Estimates, from a fitted model

# ML-estimated static relative permittivity; ML-estimated fundamental band gap [eV]; ML-estimated ion-clamped dielectric constant
La$_{0.2}$Ca$_{0.8}$MnO$_3$ = 30.0 1.5 6.5
Ba$_2$Yb$_{0.98}$Ce$_{0.018}$Er$_{0.02}$NbO$_{6.036}$ = 34.4 3.9 4.29
CsIn0.06W1.94O6 = 25.2 2.9 4.32
TiO(SeO4) = 16.9 3.3 3.91
Ca4La2Nb2Sb2O17 = 23.9 3.8 4.06
Mn$_2$Cd$_{0.13}$Tl$_{1.87}$O$_7$ = 25.7 1.7 7.2
MnZrSb$_2$O$_8$ = 16.0 2.7 4.11
Al0.5In0.5N = 10.2 2.9 5.1
PbMg0.99Cd0.01O3 = 13.8 2.6 4.60
Sr$_5$Ta$_{2.4}$Nb$_{1.6}$O$_{15}$ = 34.0 4.1 4.20
Be$_{0.92}$Pt$_{0.08}$P$_2$O$_6$ = 4.39 5.0 2.37
Ba$_5$Ta$_{3.43}$Sb$_{0.57}$O$_{15}$ = 25.8 4.1 4.19
Tl$_2$PdCl$_6$ = 9.0 1.8 4.54
Rh2Cl4O = 6.7 1.6 6.0
Sr1.95Ba0.05TbNbCe0.018O6.036 = 29.8 3.8 4.22
RbLiAs2O6 = 7.2 5.0 2.64